A fitted model's guesses (not simulated directly)

A neutral Sr vacancy in Sr3Al8 in Immm (Sr-rich) was studied in ML-r2SCAN meta-GGA, where its defect formation enthalpy ΔH$_f$ equals 2.7 eV. Within ML-r2SCAN meta-GGA, the (101) surface plane of Pd$_2$PtAu intermetallic in P4/mmm is found to have a surface energy σ of 1.6 J/m2. LaInTe$_3$ (lanthanum indium telluride) in Ama2 was studied in ML-r2SCAN+rVV10, where its electron effective mass m* equals 0.4 m_e. Within ML-r2SCAN meta-GGA, amorphous Ni$_{65}$W$_{21}$B$_{14}$ (remark: a learned potential made the glass) is found to have a mass density of 11.8 g/cc. SrNdInO$_4$ (strontium neodymium indium oxide) in P2$_1$/c was studied in ML-r2SCAN meta-GGA, where its m$_h$* equals 1.8 m_e. Within an ML model of the study of adsorption in HSE06+D4 (starting from r2SCAN's structures), the (001) surface plane of Gd$_5$Sc$_3$O$_{12}$ (gadolinium scandium oxide) in I2$_1$2$_1$2$_1$ is found to have an adsorption energy E$_{ads}$ of OH calculated using HSE06 with the D4 dispersion correction of 0.3 eV. InNaSi$_2$O$_6$ in P4/mmm was studied in ML-r2SCAN meta-GGA, where its isotropic average of the lattice thermal conductivity tensor at 300 K without isotopic disorder (phonon Boltzmann equation, r2SCAN meta-GGA) equals 5 W m-1 K-1. two-layer TaNiTe$_5$ was studied in ML-r2SCAN+rVV10 (remark: this method failed a lab check), where its work of adhesion equals 0.35 J/m2.